* ThZrO4 (thorium zirconium oxide) (P2/c, no. 13), F_{O} center, under the most favorable growth conditions for the defect: ML-r2SCAN with HSE06 band edges (remark: further charges may be stable) formation energy with the Fermi level at midgap -1.48 eV
* Ce3InS6 (cerium indium sulfide) (P2_12_12, no. 18): ML-DFT-r2SCAN E_form -2.02 eV per atom
* non-crystalline Si–Al–O–N (21.6 at.% Si, 15 at.% Al, 59 at.% O and 4.4 at.% N): ML-r2SCAN+rVV10 (remark: a learned potential made the glass) mass density ρ_m 2.57 g/cm³
* Sc3GeC2 (P6_3/mmc, no. 194), (10-11) slab: ML-DFT-r2SCAN surface energy σ 1.54 J/m2
* LaNiIrO6 (lanthanum nickel iridium oxide) (P312, no. 149): ML-r2SCAN+U valence-band hole effective mass 6.3 m0
* C14H14ClNO2W (P-1): ML-r2SCAN+rVV10 valence-band hole effective mass 16.7 m0
* Co–Si(001) interface, with Ti segregation: ML-DFT-r2SCAN interface energy E_int 0.44 J/m2
* a-CuNiB (atomic ratio Cu:Ni:B = 67:14:19): ML-DFT-r2SCAN (remark: a learned potential made the glass; the modulus is about 15% above a fully relaxed glass's) elastic modulus 106 GPa
* Ti3Mn4In2AgTe10 (P-42m): ML-r2SCAN+rVV10 bulk elastic modulus 29.7 GPa
* Li2PbSnCl6 (lithium lead tin chloride) (R3, no. 146): ML-r2SCAN+rVV10 valence-band hole effective mass 2.82 m0
* PtSn(10-10) [P6_3/mmc]/Sc2Se3(111) [Fddd] stack: ML-r2SCAN+rVV10 with HSE06 band edges (remark: this method failed a lab check) Schottky barrier Φ_n 0.32 eV
* amorphous Bi40Te37Se16S7: ML-DFT-r2SCAN (remark: a learned potential made the glass) static dielectric constant 34.4
* Ag3As (silver arsenide) (P4_2/n, no. 86), (100) slab: ML-r2SCAN+rVV10 surface energy σ 0.90 J/m2
* amorphous S11Sb11Te78: an ML model of a learned potential ρ_mass 5.70 g/cm³
* Gd2O3(110) [Ia-3] on top of Si3N4(10-10) [P6_3/m]: ML-r2SCAN+rVV10 (remark: this method failed a lab check) ideal work of separation 2.78 J/m2
* intermetallic LuCrIr2 (Fm-3m, no. 225): ML-DFT-r2SCAN bulk elastic modulus 192 GPa
* ZnSc3InGa4TiO15 (C2/m, no. 12): ML-DFT-r2SCAN ion-clamped dielectric constant 4.15
* MgZn2S3 (R3m), (11-20) surface: ML-DFT-r2SCAN IP 6.44 eV
* film of AgMg(110) on Si-terminated X1 oxyorthosilicate-type La2SiO5(010): ML-r2SCAN+rVV10 (remark: this method failed a lab check) ideal work of separation 0.87 J/m2
* film of Zn(0001) on molybdenum disilicide-type MoSi2(101): ML-r2SCAN+rVV10 (remark: this method failed a lab check) ideal work of separation 1.85 J/m2
* intermetallic Pt4Ga7Al10 (P-3, no. 147), (01-11) slab: an ML model of the study of adsorption in HSE06 (starting from r2SCAN's structures) adsorption energy E_ads of OH calculated with the HSE06 hybrid functional -1.37 eV
* a-WMgSi (atomic ratio W:Mg:Si = 61:14:25): ML-DFT-r2SCAN (remark: a learned potential made the glass) mass density ρ_m 12.72 g/cm³
* amorphous Zn44Zr35As21 oxide: ML-r2SCAN+rVV10 (remark: a learned potential made the glass) elastic modulus 99 GPa
* amorphous Lu0.7La0.3O1.5 on 4H-SiC: ML-r2SCAN with hybrid band edges (remark: a learned potential made the glass; this method failed a lab check) conduction band offset (CBO, the insulator minus the semiconductor) 0.05 eV
* Be4BiO4I (C2/m, no. 12): ML-DFT-r2SCAN estimated energy band gap 0.09 eV
* Ra8HfIr4Ta3O24 (P-1, no. 2), V_{O}^× center, oxygen chemical potential at its upper limit: ML-DFT-r2SCAN energy of formation 4.16 eV
* KSrIr4As4 (potassium strontium iridium arsenide) (Cmmm, no. 65), (010) slab: ML-RPBE C adsorption energy (RPBE) 3.87 eV
* intermetallic Au2FeGa (Amm2, no. 38): ML-DFT-r2SCAN unscreened plasma frequency 4.33 eV
* intermetallic Hf2Co2Ni (Immm, no. 71): ML-DFT-r2SCAN bulk elastic modulus 172 GPa
* TiCo3 on c-BN(001): ML-r2SCAN with HSE06 band edges (remark: this method failed a lab check) Schottky barrier Φ_n 3.49 eV
* non-crystalline Zr–Si–Hf–O (22.7 at.% Zr, 7.7 at.% Si, 3 at.% Hf and 66.7 at.% O): ML-DFT-r2SCAN (remark: a learned potential made the glass) static dielectric constant 17.5
* Mg3Sn2Hg2As3P3 (C2/m, no. 12): ML-r2SCAN and r2SCAN+rVV10 static k value 17.5